Predictions of a model fitted to DFT (not first-principles results)

ML-r2SCAN gives Rh3PtSi4 (No. 11) an absorptive part ε2 of the complex permittivity for 633 nm light of 14.

ML-r2SCAN predicts that rhodium diarsenide (RhAs2) (No. 58) has an absorptive part ε2 of the complex permittivity for 633 nm light of 13.

ML-r2SCAN gives Sc6Zn3Mo2Ir4 (No. 4) an absorptive part ε2 of the complex permittivity for 633 nm light of 23.

ML-r2SCAN gives MgCr2FeRu2 (Pbcm) an absorptive part ε2 of the complex permittivity for 633 nm light of 36.

ML-r2SCAN gives NbGaPd3Au (No. 69) an absorptive part ε2 of the complex permittivity for 633 nm light of 26.

ML-r2SCAN gives Hf3TiC4 (No. 221) an absorptive part ε2 of the complex permittivity for 633 nm light of 15.

ML-r2SCAN predicts that TaIrCo (No. 187) has an absorptive part ε2 of the complex permittivity for 633 nm light of 27.

ML-r2SCAN predicts that Mg2Ag9Ge (No. 123) has an absorptive part ε2 of the complex permittivity for 633 nm light of 7.